formula  symmetry  system  theory  remark  result
bilayer Sb2S3 (space group 2)  -  -  ML-r²SCAN+rVV10  this method failed a lab check  separation energy per unit area 0.29 J/m²
Ba5InSn5 (10-12) surface  P-6m2  -  ML-r²SCAN  -  ΔE_NH2* (r2SCAN) -1.0 eV
AmCsTe3Zn  Cmcm  -  ML-HSE  -  predicted bandgap energy 0.1 eV
AlCoO3  P-1  -  ML-r²SCAN+U  -  predicted bandgap energy 2.2 eV
zinc telluride  P6422  tin at the tellurium position  an ML model of the study of a defect (r²SCAN+rVV10, against HSE06's band edges)  further charges may be stable  defect formation energy E_f (EF at midgap, most favorable chemical potentials) 1.7 eV
amorphous Al0.8Si0.13Ti0.07Ox  -  -  an ML model of a learned potential  -  density 2.9 g/cm3
HfY on amorphous ZrO2 with 7 O/nm² between them  -  -  ML-r²SCAN  a learned potential made the glass  rigid work of separation 4.0 J/m²
Te4O9 (0001) [R-3] on top of ZnTe (100) [F-43m], fit 2  -  -  ML-r²SCAN+rVV10 with HSE06 band edges  -  valence band offset Ev(Te4O9) − Ev(ZnTe) -3.0 eV
BaNbO3 (100) [Pm-3m] on NbB (001) [Cmcm], fit 3  -  -  ML-r²SCAN+rVV10  this method failed a lab check  work of separation per unit area 3.0 J/m²
AsP3Si2Zn2  C2  germanium at the arsenic position  ML-r²SCAN with HSE06 band edges  further charges may be stable  transition level ε(−1/0) measured from the VBM 0.6 eV
amorphous silicon yttrium scandium oxynitride (Si0.56Y0.36Sc0.08O0.89N0.593)  -  -  an ML model of a learned potential  -  density 3.8 g/cm3
La8Sb7WRu32  P1  -  ML-GGA-PBEsol  -  bulk modulus B0 166 GPa
SrGeO3/NaTaxNb1−xO3 (x = 0.5) heterojunction on a (001) SrTiO3 substrate  -  -  an ML model of a dielectric-dependent hybrid + SOC  this method failed a lab check  valence band offset Ev(SrGeO3) − Ev(NaTa0.5Nb0.5O3) 0.3 eV
Na2Se (111) [Fm-3m] on top of SrBi2Ta2O9 (100) [Cmc21]  -  -  ML-r²SCAN+rVV10 with HSE06 band edges  -  valence band offset Ev(Na2Se) − Ev(SrBi2Ta2O9) 1.6 eV
amorphous silicon aluminum oxynitride (Si0.51Al0.49O0.719N0.691)  -  -  ML-r²SCAN+rVV10  a learned potential made the glass  energy of formation -2.1 eV/atom
AsBaO6SrTa (001) surface  P4/nmm  -  ML-r²SCAN  -  surface energy 0.4 J/m²
Ti5Al2C3 (0001) [R-3m] on KLaO2 (0001) [R-3m]  -  -  ML-r²SCAN+rVV10  this method failed a lab check  work of separation per unit area 0.3 J/m²
OsB2 (110) with a RuAl (110) overlayer  -  -  ML-r²SCAN+rVV10  this method failed a lab check  interface separation energy 4.3 J/m²
Ba2PtBi2  C2/m  -  ML-r²SCAN+rVV10  -  bulk modulus B0 40 GPa
BaAg2GaTe4  I-42m  -  ML-r²SCAN+rVV10  -  predicted bandgap energy 0.0 eV
RuAl on BeTe(001)  -  -  ML-r²SCAN  -  interface energy 1.0 J/m²
MnNiO4Zn  Imma  -  ML-GW (G0W0@r²SCAN)  -  predicted bandgap energy 1.6 eV
a-HfO2 with a crystalline MnSr metal gate  -  -  ML-r²SCAN  a learned potential made the glass  rigid work of separation 2.7 J/m²
Cd (0001) [P63/mmc] on NbAs (001) [I41md]  -  -  ML-r²SCAN+rVV10  this method failed a lab check  work of separation per unit area 2.8 J/m²